compound & space group & system & theory & result \\
\hline
trigonal SbTe & P$\bar{3}$m1 & - & ML-r2SCAN+rVV10 & phonon free energy at 100 K 6 meV atom⁻¹ \\
monoclinic C$_{11}$H$_{14}$N$_{4}$O$_{9}$ & P2$_{1}$ & - & ML-r2SCAN+rVV10 shifted to the HSE06 gap & estimated absorption onset energy minus bandgap 0.04 eV \\
monoclinic Li$_{2}$NiTl$_{2}$O$_{5}$ & C2/m & - & ML-r2SCAN+U & saturation magnetic polarisation J$_{s}$ 0.00 T \\
CsLaGaCuSe6 & C2/m & at 300 K & ML-r2SCAN+rVV10 & lattice thermal conductivity at a grain size of 100 nm 0.5 W/(m K) \\